{"compound": "RbFe(CN)3", "space_group": "Fm-3m", "method": "ML-r2SCAN", "mean electron effective mass [electron masses]": 2.77}
{"compound": "TiGe2O6", "space_group": "C2/c", "method": "ML-r2SCAN", "mean electron effective mass [electron masses]": 4.2}
{"compound": "C30H24CoTa8O10", "space_group": "P-1", "method": "ML-r2SCAN+rVV10", "mean electron effective mass [electron masses]": 6.1}
{"compound": "SnTl(PO4)2", "space_group": "P21/m", "method": "ML-r2SCAN+U", "mean electron effective mass [electron masses]": 1.33}
{"compound": "Nd2W2O9 (neodymium tungsten oxide)", "space_group": "P21/c", "method": "ML-r2SCAN", "mean electron effective mass [electron masses]": 4.0}
{"compound": "ZnCrPa2O8 (zinc chromium protactinium oxide)", "space_group": "C2/m", "method": "ML-r2SCAN", "mean electron effective mass [electron masses]": 6.2}
{"compound": "CuCdPu2O8 (copper cadmium plutonium oxide)", "space_group": "Cmmm", "method": "ML-r2SCAN", "mean electron effective mass [electron masses]": 2.9}
{"compound": "pyrochlore lanthanum stannate", "method": "ML-r2SCAN", "mean electron effective mass [electron masses]": 0.38}
{"compound": "C18H13NO2", "space_group": "Cm", "method": "ML-r2SCAN+rVV10", "mean electron effective mass [electron masses]": 6.4}
{"compound": "C12H8BrFO", "space_group": "Cc", "method": "ML-r2SCAN+rVV10", "mean electron effective mass [electron masses]": 5.8}
{"compound": "HgVO3F", "space_group": "Pnma", "method": "ML-r2SCAN+rVV10, without spin-orbit coupling, over all directions", "mean electron effective mass [electron masses]": 2.8}
{"compound": "Cd2ZnSe2S", "space_group": "Imm2", "method": "ML-r2SCAN+rVV10", "mean electron effective mass [electron masses]": 0.130}
{"compound": "Li2Ni2Mo3O12 (lithium nickel molybdenum oxide)", "space_group": "P-1", "method": "ML-r2SCAN+U", "mean electron effective mass [electron masses]": 16.4}
{"compound": "LiBiCaF6 (lithium bismuth calcium fluoride)", "space_group": "P1", "method": "ML-r2SCAN", "mean electron effective mass [electron masses]": 1.53}
{"compound": "Cs3RbAu2H6 (cesium rubidium gold hydride)", "space_group": "P-3m1", "method": "ML-r2SCAN+rVV10", "mean electron effective mass [electron masses]": 0.62}
{"compound": "SrPdTeO6", "space_group": "P-31c", "method": "ML-r2SCAN", "mean electron effective mass [electron masses]": 4.4}
{"compound": "Mg2Cr2S5 (magnesium chromium sulfide)", "space_group": "Pmm2", "method": "ML-r2SCAN+rVV10", "mean electron effective mass [electron masses]": 1.03}
{"compound": "Na2HgSe2 (sodium mercury selenide)", "space_group": "Ibam", "method": "ML-r2SCAN+rVV10", "mean electron effective mass [electron masses]": 0.265}
{"compound": "Li3TlGa2O6 (lithium thallium gallium oxide)", "space_group": "P-31m", "method": "ML-r2SCAN+rVV10", "mean electron effective mass [electron masses]": 0.39}
{"compound": "C15H12BrFN2O4", "space_group": "P1", "method": "ML-r2SCAN+rVV10", "mean electron effective mass [electron masses]": 8.8}
{"compound": "Gd7TcI12", "space_group": "R-3", "method": "ML-r2SCAN+rVV10", "mean electron effective mass [electron masses]": 4.1}
{"compound": "YAg2ScO4", "space_group": "P-1", "method": "ML-r2SCAN", "mean electron effective mass [electron masses]": 0.70}
{"compound": "Li4BeCu2H8 (lithium beryllium copper hydride)", "space_group": "Pmm2", "method": "ML-r2SCAN", "mean electron effective mass [electron masses]": 0.53}
{"compound": "Cs2Na15Mo3P2N3O18", "space_group": "P-1", "method": "ML-r2SCAN", "mean electron effective mass [electron masses]": 6.0}